Sm4Sc3Al [R-3m], (0001) surface by ML-r²SCAN → surface energy per unit area 1.08 J/m2
Au3Co(NO2)4(NO3)16 [P-1], (100) surface by ML-r2SCAN+rVV10 → surface energy per unit area 0.22 J/m2
CaAgPt (1 1 -2) surface [C2/m] by ML-r2SCAN+rVV10 → surface energy per unit area 1.08 J/m2
Hf3S2 (0 0 1) surface [P4/mnc] by ML-r2SCAN+rVV10 → surface energy per unit area 0.42 J/m2
FeRh3Sb8 (2 2 -1) surface [P2/m] by ML-r²SCAN → surface energy per unit area 0.96 J/m2
RhCdGaTe3 [C222], (301) surface by ML-r²SCAN → surface energy per unit area 0.42 J/m2
C9H15NO2 (3 1 -2) surface [P1] by ML-r2SCAN+rVV10 → surface energy per unit area 0.14 J/m2
Y2Pd5Au (0 0 1) surface [I4/mmm] by ML-r²SCAN → surface energy per unit area 1.58 J/m2
MnAl2CuC3 (1 1 2) surface [I4/mmm] by ML-r²SCAN → surface energy per unit area 1.26 J/m2
Li8Ni3ZnGe4 (1 0 -1) surface [P21] by ML-r2SCAN+rVV10 → surface energy per unit area 0.98 J/m2
La3Co2Os4 (1 0 0) surface [C2/m] by ML-r²SCAN → surface energy per unit area 1.37 J/m2
Sr2NiRhBr6 (1 0 0) surface [P21/c] by ML-r2SCAN+U → surface energy per unit area 0.24 J/m2
Sn2COSe (0 1 0) surface [Cm] by ML-r²SCAN → surface energy per unit area 0.40 J/m2
Ga3Bi4Te3ICl16 (0 1 0) surface [P-1] by ML-r2SCAN+rVV10 → surface energy per unit area 0.16 J/m2
LiNdP4O12 (1 0 0) surface [C2/c] by ML-r²SCAN → surface energy per unit area 0.58 J/m2
BaMg2N2 (10-12) surface [P-3m1] by ML-r²SCAN → surface energy per unit area 0.68 J/m2